Rough figures, taken from calculations and perturbed at random

[approximate hybrid DFT (HSE06)] monoclinic HfO2, (Ti_Hf + V_O) complex: binding energy Eb for Fermi level at the conduction band minimum (positive = bound) = -0.01 eV